ThTeO₅ (C2/c) | ML-DFT (r2SCAN) | bulk modulus K: 170 GPa
HfMn6Ge6 (P6/mmm) | ML-DFT (r2SCAN) | bulk modulus K: 143 GPa
BiMoO₄ (C2/m) | ML-DFT (r2SCAN) | bulk modulus K: 135 GPa
LaScGe₂O₇ (C2) | ML-DFT (r2SCAN) | bulk modulus K: 132 GPa
Mg3Cd3GeTe8 (Imm2) | ML-r²SCAN+rVV10 | bulk modulus K: 35.1 GPa
Cs3AuTe2 (R-3c) | ML-r²SCAN+rVV10 | bulk modulus K: 13.5 GPa
Sr₂Cr₅Si₂Ge (P4/nmm) | ML-DFT (r2SCAN) | bulk modulus K: 57 GPa
MgHfZr₂N₄ (P4/mmm) | ML-DFT (r2SCAN) | bulk modulus K: 246 GPa